Estimates, from a fitted model

Columns: ML-estimated energy gap [eV]; ML-estimated Debye temperature [K]
Cl6K3Y is 6.50 207
Pnma CaY2S4 is 2.97 324
Rb0.7K0.3Zn2BCl2O3 is 6.24 236
S3N2I is 2.00 159
I3O9Pr is 4.08 240
Br2O3Pb2Ti (#127) is 2.95 187
Ba3Se5Ti is 1.34 206
Cu2O7Os2 (#227) is 0.18 416
Sr2GdGaS5 is 3.11 277
AsNi2S4Zn is 1.20 314
Cl2CsHgNbO3 (#194) is 3.57 166
C2/c KGd(CO3)2 is 5.99 375
CaSSeZn is 3.23 293
Si0.85Ge0.15O2 is 7.46 534
RbEuGeSe4 is 1.39 158
Ba3.95Sr0.05Hf3O10 is 5.05 434
CuEuInS3 is 1.99 242
Cd0.99Hg0.01S is 2.37 214
Sm0.96Fe0.6Zn0.4O3 is 1.64 411
In4O10Sb3 is 3.04 296
Ag0.96Na0.04Br is 2.63 147
Zn0.99Cd0.01Te is 2.26 224
Cs2SnBr1.17Cl4.83 is 4.13 128
CsPb0.4Sn0.6I3 is 1.31 115